crystal  space group  system  theory  work function [eV]
Ni3BiN  Cmcm, #63  (130) surface plane  ML-r²SCAN  4.29